Neural-network predictions for real and hypothetical materials

According to ML-r²SCAN with HSE06's shift, Si29.5Al10.4O31.3N28.9 glass (remark: a learned potential made the glass; this method failed a lab check) has a predicted E_g (Tauc) of 5.22 eV.
According to ML-r²SCAN with HSE06's shift, Zr22.3Mg21.4O37.2N19.2 glass (remark: a learned potential made the glass; this method failed a lab check) has a predicted E_g (Tauc) of 3.50 eV.
According to ML-r²SCAN with HSE06's shift, amorphous Si46Ge54 (remark: a learned potential made the glass; this method failed a lab check) has a predicted E_g (Tauc) of 0.92 eV.
At the ML-r²SCAN with HSE06's shift level, Ta16.8Si9.5Hf4.3O69.5 glass (remark: a learned potential made the glass; this method failed a lab check) shows a predicted E_g (Tauc) of 4.96 eV.
According to ML-r²SCAN with HSE06's shift, germanium-sulfur glass (58 at.% Ge and 42 at.% S) (remark: a learned potential made the glass; this method failed a lab check) has a predicted E_g (Tauc) of 0.64 eV.
At the ML-r²SCAN with HSE06's shift level, amorphous B oxide (remark: a learned potential made the glass; this method failed a lab check) shows a predicted E_g (Tauc) of 8.06 eV.
According to ML-r²SCAN with HSE06's shift, Al35.2Ca13O23.8N28 glass (remark: a learned potential made the glass; this method failed a lab check) has a predicted E_g (Tauc) of 3.94 eV.
According to ML-r²SCAN with HSE06's shift, Zn22.1Ga11.1Ge9.4O57.4 glass (remark: a learned potential made the glass; this method failed a lab check) has a predicted E_g (Tauc) of 2.99 eV.
According to ML-r²SCAN with HSE06's shift, scandium-tellurium-selenium glass (42 at.% Sc, 16 at.% Te and 42 at.% Se) (remark: a learned potential made the glass; this method failed a lab check) has a predicted E_g (Tauc) of 1.93 eV.
According to ML-r²SCAN with HSE06's shift, amorphous Nb48Ta26Hf26 oxide (remark: a learned potential made the glass; this method failed a lab check) has a predicted E_g (Tauc) of 4.33 eV.
At the ML-r²SCAN with HSE06's shift level, Ca20Ti15.5La5.3O59.1 glass (remark: a learned potential made the glass; this method failed a lab check) shows a predicted E_g (Tauc) of 4.70 eV.
According to ML-r²SCAN with HSE06's shift, arsenic-tellurium-selenium glass (52 at.% As, 21 at.% Te and 27 at.% Se) (remark: a learned potential made the glass; this method failed a lab check) has a predicted E_g (Tauc) of 0.99 eV.
At the ML-r²SCAN with HSE06's shift level, Zn-doped TiO2 glass (15 cation % Zn) (remark: a learned potential made the glass; this method failed a lab check) shows a predicted E_g (Tauc) of 4.01 eV.
At the ML-r²SCAN with HSE06's shift level, Lu/Sr-doped HfO2 glass (6 cation % Lu and 3 cation % Sr) (remark: a learned potential made the glass; this method failed a lab check) shows a predicted E_g (Tauc) of 5.49 eV.
At the ML-r²SCAN with HSE06's shift level, gallium-silicon-antimony-sulfur glass (24 at.% Ga, 47 at.% Si, 25 at.% Sb and 4 at.% S) (remark: a learned potential made the glass; this method failed a lab check) shows a predicted E_g (Tauc) of 0.76 eV.
At the ML-r²SCAN with HSE06's shift level, Zr16Nb8.3Ta6.5O69.1 glass (remark: a learned potential made the glass; this method failed a lab check) shows a predicted E_g (Tauc) of 4.43 eV.
According to ML-r²SCAN with HSE06's shift, amorphous Si48Al34B14Zr4 oxynitride with 24% N (remark: a learned potential made the glass; this method failed a lab check) has a predicted E_g (Tauc) of 4.85 eV.
At the ML-r²SCAN with HSE06's shift level, La32.8Al4Si4Hf4O22N33 glass (remark: a learned potential made the glass; this method failed a lab check) shows a predicted E_g (Tauc) of 2.87 eV.
At the ML-r²SCAN with HSE06's shift level, Ga17.4Ta9Ti8.3O65.3 glass (remark: a learned potential made the glass; this method failed a lab check) shows a predicted E_g (Tauc) of 4.45 eV.
At the ML-r²SCAN with HSE06's shift level, aluminum-indium-selenium glass (14 at.% Al, 9 at.% In and 77 at.% Se) (remark: a learned potential made the glass; this method failed a lab check) shows a predicted E_g (Tauc) of 1.42 eV.
At the ML-r²SCAN with HSE06's shift level, arsenic-antimony-tellurium-sulfur glass (16 at.% As, 10 at.% Sb, 5 at.% Te and 69 at.% S) (remark: a learned potential made the glass; this method failed a lab check) shows a predicted E_g (Tauc) of 1.71 eV.
At the ML-r²SCAN with HSE06's shift level, amorphous Sb11Ga7Ge82 (remark: a learned potential made the glass; this method failed a lab check) shows a predicted E_g (Tauc) of 0.39 eV.
According to ML-r²SCAN with HSE06's shift, La19.4Zr17.2O63.4 glass (remark: a learned potential made the glass; this method failed a lab check) has a predicted E_g (Tauc) of 5.20 eV.
At the ML-r²SCAN with HSE06's shift level, tin-germanium-selenium glass (12 at.% Sn, 38 at.% Ge and 50 at.% Se) (remark: a learned potential made the glass; this method failed a lab check) shows a predicted E_g (Tauc) of 0.84 eV.